Task: estimate the ML-DFT-r2SCAN result for the (001) surface of Sr2Ta2GeB4O14 (space group P1).
Answer: IP 6.24 eV

Task: estimate the ML-DFT-PBEsol result for Ta2Mn2C3 (space group C2/c).
Answer: resistivity ρ at 300 K 68 μΩ-cm

Task: estimate the ML-r2SCAN+rVV10 result for the cubic CdS(110)/trigonal La2O3(0001) interface (remark: this method failed a lab check).
Answer: work of separation 0.79 J/m²

Q: What does ML-DFT-r2SCAN give for yttrium mercury sulfide (Y2Hg7S10) (space group F-43m)?
A: The average electron effective mass is 0.121 m0.

Q: What does ML-r2SCAN+U give for scandium titanium niobium oxide (ScTiNbO6) (space group Pna21)?
A: The incompressibility is 196 GPa.

Q: What does ML-r2SCAN+rVV10 give for Al2SbAs (space group I-42d)?
A: The E_form is -0.41 eV/atom.

Task: estimate the ML model of a dielectric-dependent hybrid with spin–orbit coupling result for the junction between Ba0.5Pb0.5TiO3 and BaTiO3 grown on NdScO3(001) (remark: this method failed a lab check).
Answer: conduction band offset (BaTiO3 relative to Ba0.5Pb0.5TiO3) 0.03 eV

Q: What does ML-r2SCAN+rVV10 give for the Ge–O exchange defect in Ge4OSe3 (space group R3m) (charge: 0)?
A: The antisite pair formation energy (nearby sites) is 2.21 eV.

Q: What does ML-DFT-r2SCAN give for the a-SiO2/a-HfO2 interface with Sr–Pa oxide interlayer (cation ratio 75:25) (remark: a learned potential made the glass; this method failed a lab check; the HfO2 is largely crystalline)?
A: The gate threshold voltage shift is -0.856 V.

Task: estimate the ML-r2SCAN+rVV10 result for amorphous In15Al11.2Sn7.3Ga5O61.5 (remark: a learned potential made the glass).
Answer: Young's modulus 122 GPa

Task: estimate the ML-DFT-r2SCAN result for Ta5Te4 (space group I4/m).
Answer: αV/3 at 300 K 10.3 10⁻⁶/K

Task: estimate the ML-r2SCAN+rVV10 result for SSe2Zr (space group P21/m).
Answer: incompressibility 39.0 GPa